## ML arsenene/Cu(100) interface
ML-r2SCAN+rVV10 with HSE06 band edges results
remark: this method failed a lab check
electron barrier: 0.7 eV

## monolayer SnS on graphite
ML-r2SCAN+rVV10 with HSE06 band edges results
remark: this method failed a lab check
electron barrier: 1.6 eV